W₃Si (Pm3̄n), diffusion of interstitial tungsten, path: the easiest
functional: ML-r²SCAN on a learned potential's paths
activation energy for migration: 0.62 eV